formula & theory & remark & rigid work of separation [J m-2] \\
\hline
RuV deposited on a-ZrO2, with 7 interfacial O atoms per nm² & ML-r²SCAN & a learned potential made the glass & 3.0 \\
GaZn deposited on a-HfO2 & ML-r²SCAN & a learned potential made the glass & 0.9 \\
Cr3Cd deposited on a-ZrO2 & ML-r²SCAN & a learned potential made the glass & 1.2 \\
largely disordered Lu3Pd on amorphous HfO2 with 4.5 O/nm² between them & ML-r²SCAN & a learned potential made the glass & 4.4 \\
crystalline WYC2 deposited on a-HfSiO4 & ML-r²SCAN & a learned potential made the glass & 2.0 \\
crystalline TaZrB2 deposited on a-HfO2 & ML-r²SCAN & a learned potential made the glass & 3.2 \\
largely disordered CaCd deposited on a-HfO2 & ML-r²SCAN & a learned potential made the glass & 2.8 \\
crystalline TaZr deposited on a-ZrO2 & ML-r²SCAN & a learned potential made the glass & 4.1 \\
crystalline molybdenum monocarbide deposited on a-HfSiO4 & ML-r²SCAN & a learned potential made the glass & 0.9 \\
Hf3In on amorphous SiO2 & ML-r²SCAN & a learned potential made the glass & 1.5 \\
VCo deposited on a-HfO2 & ML-r²SCAN & a learned potential made the glass & 2.9 \\
crystalline Mo3AlC4 deposited on a-Al2O3, with 7 interfacial O atoms per nm² & ML-r²SCAN & a learned potential made the glass & 2.1 \\
Y3Ta deposited on a-ZrO2 & ML-r²SCAN & a learned potential made the glass & 4.5 \\
crystalline ScWN2 deposited on a-Al2O3, with 7 interfacial O atoms per nm² & ML-r²SCAN & a learned potential made the glass & 3.7 \\
crystalline Ag3Mo deposited on a-Al2O3 & ML-r²SCAN & a learned potential made the glass & 1.0 \\
crystalline TaAlC2 on amorphous HfSiO4 & ML-r²SCAN & a learned potential made the glass & 1.4 \\
crystalline PtNbC2 on amorphous SiO2 & ML-r²SCAN & a learned potential made the glass & 0.6 \\
Au3Ni deposited on a-ZrO2 & ML-r²SCAN & a learned potential made the glass & 0.8 \\
crystalline Ta3TiN4 on amorphous HfO2 & ML-r²SCAN & a learned potential made the glass & 1.3 \\
NbBi deposited on a-SiO2 & ML-r²SCAN & a learned potential made the glass & 0.0 \\
Be3Ba on amorphous ZrO2 & ML-r²SCAN & a learned potential made the glass & 2.5 \\
Au3Lu deposited on a-ZrO2 & ML-r²SCAN & a learned potential made the glass & 2.1 \\
crystalline Ag3Ni deposited on a-Al2O3 & ML-r²SCAN & a learned potential made the glass & 0.7 \\
AlIn deposited on a-SiO2 & ML-r²SCAN & a learned potential made the glass & 0.3 \\
Hf3Lu deposited on a-SiO2 & ML-r²SCAN & a learned potential made the glass & 3.3 \\
Sn3Sr on amorphous Al2O3 & ML-r²SCAN & a learned potential made the glass & 1.2 \\
La3Au deposited on a-HfSiO4 & ML-r²SCAN & a learned potential made the glass & 2.7 \\
Si3Cu on amorphous Al2O3 & ML-r²SCAN & a learned potential made the glass & 1.6 \\
largely disordered Zn3Ag deposited on a-HfO2 & ML-r²SCAN & a learned potential made the glass & 0.9 \\
Bi3Sb deposited on a-HfO2 & ML-r²SCAN & a learned potential made the glass & 0.3 \\
Bi3Tl deposited on a-SiO2 & ML-r²SCAN & a learned potential made the glass & 0.1 \\
crystalline YIrN2 deposited on a-Al2O3, with 7 interfacial O atoms per nm² & ML-r²SCAN & a learned potential made the glass & 3.0 \\